Estimated by a model fitted to DFT

According to estimated r²SCAN+rVV10, the hexagonal magnesium(101̄0)/hexagonal ruthenium(101̄0) interface has an ideal work of separation (W_sep) of 3.3 J m-2. According to estimated r²SCAN+rVV10, the hexagonal tantalum disilicide (0001)/tetragonal NdSF(001) interface (remark: this method failed a lab check: work of separation) has an ideal work of separation (W_sep) of 1.4 J m-2. According to estimated r²SCAN+rVV10, the tetragonal platinum manganese (001)/hexagonal nickel nitride (0001) interface has an ideal work of separation (W_sep) of 4.3 J m-2. At the estimated r²SCAN+rVV10 level, the cubic indium monotelluride (110)/cubic ceria(110) interface (remark: this method failed a lab check: work of separation) shows an ideal work of separation (W_sep) of 0.7 J m-2. At the estimated r²SCAN+rVV10 level, the tetragonal titanium aluminide (110)/hexagonal Zr₅Al₃C(101̄0) interface shows an ideal work of separation (W_sep) of 3.2 J m-2. According to estimated r²SCAN+rVV10, Fd-3m Ge(111) on I4/mcm TlInSe2(100) has an ideal work of separation (W_sep) of 1 J m-2. According to estimated r²SCAN+rVV10, the cubic niobium carbide (100)/orthorhombic yttrium monosilicide (001) interface has an ideal work of separation (W_sep) of 1.5 J m-2. At the estimated r²SCAN+rVV10 level, the cubic lanthanum tristannide (110)/cubic rubidium bromide (100) interface (remark: this method failed a lab check: work of separation) shows an ideal work of separation (W_sep) of 0.4 J m-2.